Output of a DFT surrogate for possibly hypothetical materials (not first-principles results).

crystal & symmetry & system & method & estimated E$_g$,surf [eV] \\
\hline
monoclinic TlCoF$_4$(010) slab & P2$_1$/c & - & ML-r²SCAN+U & 1.82 \\
tetragonal Ra$_4$As$_2$O(102) slab & I4/mmm & - & ML-r²SCAN+rVV10 & 0.64 \\
orthorhombic Mg$_2$LaSbN$_4$(210) slab & Pmn2$_1$ & - & ML-r2SCAN & 1.52 \\
monoclinic Zr$_2$Ti$_2$NiN$_6$(110) slab & Pm & - & ML-r2SCAN & 0.56 \\
monoclinic UTiSe$_3$N$_3$(21$\bar{1}$) slab & P2$_1$/c & - & ML-r²SCAN+rVV10 & 0.25 \\
monoclinic CuRe$_2$O$_8$(11$\bar{1}$) slab & C2/m & - & ML-r²SCAN+U+rVV10 & 1.13 \\
CsHSO4 & P21/c & (11-1) surface & ML-r2SCAN & 6.02 \\
monoclinic Ba$_5$SiO$_4$Cl$_6$(12$\bar{1}$) slab & C2/c & - & ML-r²SCAN+rVV10 & 4.38 \\